# Surrogate-model predictions for real and hypothetical materials (not calculations)

La3ScH3N3 (Pn-3), Zr on Sc's site
functional: ML-r2SCAN with HSE06 band edges
remark: further charges may be stable
E(0/+1) - E_VBM: 1.96 eV

Cu2CdGeTe3S (#8), H in an interstitial position (H_i)
functional: ML-HSE06
remark: further charges may be stable
E(0/+1) - E_VBM: 0.71 eV